Machine-learning estimates, not calculations

With ML-HSE06, we obtain for a Sn–N defect pair (Sn_Ga–N_i) in hexagonal gallium nitride a binding energy of the complex (Sn_Ga^+1 + N_i^-1 ⇌ (Sn_Ga-N_i)^0, positive means attraction) of 0.68 eV.